Neural-network predictions for known or invented materials (not calculations):

We ran ML-DFT-r2SCAN on Al$_7$CoCu$_2$ (space group P4/mnc) and found that its imaginary part of the interband dielectric function at 1 eV is 45.
We ran ML-DFT-r2SCAN on Ag$_6$CaMg (space group C2/m) and found that its imaginary part of the interband dielectric function at 1 eV is 33.
We ran ML-DFT-r2SCAN on GeHfSi (space group I$\bar{4}$m2) and found that its imaginary part of the interband dielectric function at 1 eV is 25.
We ran ML-DFT-r2SCAN on CaFe$_{15}$In$_2$La$_3$Pt (space group P$\bar{4}$m2) and found that its imaginary part of the interband dielectric function at 1 eV is 41.
We ran ML-DFT-r2SCAN on Au$_3$CaSi$_2$ (space group C2/m) and found that its imaginary part of the interband dielectric function at 1 eV is 35.
We ran ML-DFT-r2SCAN on MgZr2U2Pt10 (space group P4/mmm) and found that its imaginary part of the interband dielectric function at 1 eV is 27.
When InNi$_3$S$_2$Sn (space group P2/m) is calculated with ML-DFT-r2SCAN, the imaginary part of the interband dielectric function at 1 eV is 25.
We ran ML-DFT-r2SCAN on FeIr$_4$Y (space group P$\bar{6}$m2) and found that its imaginary part of the interband dielectric function at 1 eV is 59.
We ran ML-DFT-r2SCAN on Ge$_2$Mn$_2$Th (space group I4/mmm) and found that its imaginary part of the interband dielectric function at 1 eV is 24.
We ran ML-DFT-r2SCAN on TiTb₃C (space group Pnma, no. 62) and found that its imaginary part of the interband dielectric function at 1 eV is 26.
We ran ML-DFT-r2SCAN on Mg₃Ir₃Cu₂B (space group P-62m, no. 189) and found that its imaginary part of the interband dielectric function at 1 eV is 28.
We ran ML-DFT-r2SCAN on Ba$_3$Co$_3$In$_4$Zn$_8$ (space group P6$_3$/mmc) and found that its imaginary part of the interband dielectric function at 1 eV is 39.
When MnMoScV (space group P4mm) is calculated with ML-DFT-r2SCAN, the imaginary part of the interband dielectric function at 1 eV is 43.
When AgAl$_2$Au$_3$ (space group Pmc2$_1$) is calculated with ML-DFT-r2SCAN, the imaginary part of the interband dielectric function at 1 eV is 48.
When Au$_6$Ba$_3$Si$_4$Sn$_3$Zn (space group I$\bar{4}$m2) is calculated with ML-DFT-r2SCAN, the imaginary part of the interband dielectric function at 1 eV is 24.
When AgAlFe$_{15}$MgTi$_9$ (space group P31m) is calculated with ML-DFT-r2SCAN, the imaginary part of the interband dielectric function at 1 eV is 41.